Predictions of a model fitted to DFT for real and hypothetical materials (not calculations):

ML-HSE06 hybrid DFT run on ordered SnSe0.25S0.75 (#215), Se-on-Sn antisite (remark: further charges may be stable) finished: trap level Et − Ev (0/+) = 0.1 eV
ML-HSE06 hybrid DFT run on GaAlO3 (#87), substitutional F on the O site (remark: further charges may be stable) finished: trap level Et − Ev (0/+) = 5.1 eV
ML-DD-RSH-CAM run on Cs3IO5 (#63), substitutional F on the O site (remark: further charges may be stable) finished: trap level Et − Ev (0/+) = 3.5 eV
ML-HSE06 hybrid DFT run on Ga4AsN3 (#215), N-on-Ga antisite (remark: further charges may be stable) finished: trap level Et − Ev (0/+) = 1.0 eV
ML-HSE06 hybrid DFT run on CaZr(PO4)2 (#2), interstitial O (remark: further charges may be stable) finished: trap level Et − Ev (0/+) = 1.7 eV
ML-HSE06 hybrid DFT run on Ca4SiP4 (#14), substitutional S on the P site (remark: further charges may be stable) finished: trap level Et − Ev (0/+) = 1.5 eV
ML-r2SCAN+rVV10 with HSE06 band edges run on RbH (#225), substitutional Mg on the Rb site (remark: further charges may be stable) finished: trap level Et − Ev (0/+) = 3.4 eV
ML-HSE06 hybrid DFT run on ordered CdGeAs1.5P0.5 (#5), substitutional Pm on the Cd site (remark: further charges may be stable; 4f levels left out) finished: trap level Et − Ev (0/+) = 0.8 eV